Estimated by a model fitted to DFT

[estimated r2SCAN+rVV10] LiPb(10-11)/LaRu2(110): work of separation = 2.17 J/m2
[estimated r2SCAN+rVV10] Fm-3m YH2(111) on P6/mmm TiB2(0001): work of separation = 3.18 J/m2
[estimated r2SCAN+rVV10] I4/mmm TiH2(112) on Fm-3m HfN(100): work of separation = 1.92 J/m2
[estimated r2SCAN+rVV10] P63/mmc Ti2AlC(0001) on Fd-3m YPt2(111): work of separation = 4.86 J/m2
[estimated r2SCAN+rVV10] PdCoO2(0001)/HfO2(011) [Pbca] (remark: this method failed a lab check: work of separation): work of separation = 2.3 J/m2
[estimated r2SCAN+rVV10] Pnma SrCaGe(100) on R-3c AlF3(10-11): work of separation = 0.98 J/m2
[estimated r2SCAN+rVV10] ScS(100)/In2O3(100) (remark: this method failed a lab check: work of separation): work of separation = 1.27 J/m2
[estimated r2SCAN+rVV10] PrCd(111)/Sm(0001): work of separation = 1.94 J/m2